Estimated by a model fitted to DFT

ML-estimated r²SCAN+rVV10 predicts that BaHI(001) on top of BaMg2Bi2(10-11) has a work of separation per unit area of 0.3 J m-2.
ML-estimated r²SCAN+rVV10 gives Al(110) on top of YSi(010) a work of separation per unit area of 2.1 J m-2.
ML-estimated r²SCAN+rVV10 predicts that Ga(111) on top of AuSn(10-10) has a work of separation per unit area of 1.4 J m-2.
ML-estimated r²SCAN+rVV10 gives ZnO(11-20) on top of Ba3GeO(010) a work of separation per unit area of 1.3 J m-2.
ML-estimated r²SCAN+rVV10 predicts that P3121 BaZnO2(10-10) on Fm-3m BaF2(110) has a work of separation per unit area of 1 J m-2.
ML-estimated r²SCAN+rVV10 gives BaF2(111) on top of Ge2Sb2Te5(0001) a work of separation per unit area of 0.3 J m-2.
ML-estimated r²SCAN+rVV10 predicts that Fd-3m YRh2(111) on P63/mmc Tc(10-11) has a work of separation per unit area of 3.9 J m-2.
ML-estimated r²SCAN+rVV10 gives In(101)/Zr-terminated Zr2SnC(0001) (211 MAX structure) (remark: this method has passed no lab check, and failed one on pairs that react) an interface separation energy of 3.1 J m-2.